Output of a DFT surrogate (not first-principles results).

[ML-r2SCAN] Cr9Si4Sn3Te2 (C2): predicted electronic band gap = 0.0 eV
[ML-HSE06] trigonal aluminum tin iridium oxide (AlSnIrO6) (P-31c): predicted electronic band gap = 0.9 eV
[ML-r2SCAN] tetragonal Sr-Y-Ag compound Sr3YAg4 (P4/mmm): plasma energy ħω_p = 4.6 eV
[ML-r2SCAN] Dy3Pd2In3 (Cmcm): mean linear CTE at 300 K = 14 ×10⁻⁶ K⁻¹
[ML-HSE06] hexagonal yttrium lutetium gallium oxide (Y2Lu3Ga5O15) (P63), point defect Ga_i (remark: further charges may be stable): (1+/0) donor level above the valence band = 4.8 eV
[ML-r2SCAN+rVV10] R-3m PdCoO2(0001) on Pa-3 PdAs2(111) (remark: this method failed a lab check): separation work = 3.8 J m-2
[ML-r2SCAN+rVV10] Al(111) deposited on wolframite-type InTaO4(010) (remark: this method failed a lab check): ideal work of separation (W_sep) = 1.6 J m-2
[ML-r2SCAN with hybrid band edges] a-P0.6Zr0.4O2.3/Ge heterojunction (remark: a learned potential made the glass; this method failed a lab check): CBO (P0.6Zr0.4O2.3 relative to Ge) = 3.5 eV
[ML-r2SCAN+U] monoclinic strontium cobalt oxide (SrCoO2) (Cm): shear modulus = 38 GPa
[an ML model of a dielectric-dependent hybrid+SOC] La0.5Bi0.5Al0.75Sc0.25O3/LaAlxSc1−xO3 (x = 0.25) heterostructure on a (001) PrScO3 substrate (remark: this method failed a lab check): CBO (LaAl0.25Sc0.75O3 relative to La0.5Bi0.5Al0.75Sc0.25O3) = 1.8 eV
[ML-DD-RSH-CAM] orthorhombic Ga5As3S3 (Pmm2), vanadium atom occupying a Ga lattice site (remark: further charges may be stable): (0/1-) acceptor level above the valence band = 1.4 eV
[ML-r2SCAN] Ba8NiPdPt2 (P4332): plasma energy ħω_p = 1.6 eV
[ML-r2SCAN] orthorhombic Mg-Ag compound MgAg (100) surface (Pnma): vacuum work function = 3.6 eV
[ML-r2SCAN] non-crystalline Ni69Nb31 (remark: a learned potential made the glass): mass per unit volume = 9.0 g/cm3
[ML-HSE06+SOC] MgxZn1−xO (x = 0.1875)/InxAl1−xN (x = 0.375) heterostructure on a (0001) In0.125Ga0.875N substrate (remark: this method failed a lab check): CBO (In0.375Al0.625N relative to Mg0.1875Zn0.8125O) = -0.2 eV
[ML-RPBE] cubic Ni-Ta-Sn compound Ni2TaSn (100) surface (Fm-3m): ΔE_C (RPBE) = 1.8 eV